Estimated by a model fitted to DFT

CdZnTe<sub>2</sub>(100) [zincblende (110)]/YF<sub>3</sub>(010) stack by ML-estimated r2SCAN+rVV10 -> work of separation (WoS) 0.3 J/m2
HoS(100)/NbAu<sub>2</sub>(10-11) stack by ML-estimated r2SCAN+rVV10 -> work of separation (WoS) 2.04 J/m2
VIr<sub>3</sub>(110)/Mo<sub>5</sub>Si<sub>3</sub>(101) stack by ML-estimated r2SCAN+rVV10 -> work of separation (WoS) 4.95 J/m2
HfSi<sub>2</sub>(010)/Ba<sub>2</sub>CaWO<sub>6</sub>(110) stack by ML-estimated r2SCAN+rVV10 (remark: this method failed a lab check: work of separation) -> work of separation (WoS) 1.84 J/m2
Pn-3m Cu2O(110) on I4/mmm Ba2ZrO4(001) by ML-estimated r2SCAN+rVV10 -> work of separation (WoS) 1.67 J/m2
PdAs<sub>2</sub>(111)/Sb(01-15) stack by ML-estimated r2SCAN+rVV10 -> work of separation (WoS) 1.29 J/m2
YGa<sub>2</sub>(10-11)/Bi<sub>2</sub>S<sub>3</sub>(100) stack by ML-estimated r2SCAN+rVV10 (remark: this method failed a lab check: work of separation) -> work of separation (WoS) 1.11 J/m2
Co2Si-structured Ni<sub>2</sub>Si(100)–Pt(111) interface by ML-estimated r2SCAN+rVV10 (remark: this method has passed no lab check, and failed one on pairs that react) -> interfacial cleavage energy 3.98 J/m2